# Surrogate-model predictions for known or invented materials (not simulated directly)

Formula & Symmetry & Case & Method & IP [eV] \\
\hline
Mg2Be2ON2 & R-3m & (10-17) surface & ML-r²SCAN & 4.18 \\
GeTa2SN4 & Cmcm & (041) surface & ML-r²SCAN & 5.88 \\
Mg6As3BrF2 & C2 & (021) surface & ML-r²SCAN & 4.63 \\
Ga$_{4}$HfO$_{8}$ (20$\bar{1}$) surface & C2/m & - & ML-r²SCAN & 8.14 \\
KLiC$_{2}$ (101) surface & Pnma & - & ML-r²SCAN+rVV10 & 4.20 \\
Sn$_{2}$O$_{3}$ (0001) surface & R$\bar{3}$ & - & ML-r²SCAN+rVV10 & 5.61 \\
Li$_{3}$GaSb$_{2}$ (11$\bar{1}$) surface & C2/c & - & ML-r²SCAN+rVV10 & 3.87 \\
MnCrVO$_{4}$ (110) surface & Imma & - & ML-r²SCAN+U+rVV10 & 4.22 \\
Sr$_{2}$CrWO$_{6}$ (30$\bar{2}$) surface & P2$_{1}$/c & - & ML-r²SCAN+U+rVV10 & 4.17 \\
InRhO3 & P42/m & (130) surface & ML-GGA-PBEsol & 4.96 \\
GaSc$_{3}$N$_{4}$ (110) surface & I$\bar{4}$2m & - & ML-r²SCAN & 4.17 \\
NaSr$_{2}$InSb$_{2}$H$_{2}$ (112) surface & P$\bar{4}$m2 & - & ML-r²SCAN & 3.87 \\
Rh$_{2}$Si$_{3}$Se$_{3}$ (0001) surface & R$\bar{3}$ & - & ML-r²SCAN+rVV10 & 5.40 \\
SiTeS (100) surface & P2$_{1}$/c & - & ML-r²SCAN+rVV10 & 5.85 \\
V2SiO6 & P42/mnm & (110) surface & ML-r²SCAN+U & 6.27 \\
BeAl$_{2}$SnN$_{4}$ (010) surface & Cm & - & ML-r²SCAN & 5.42 \\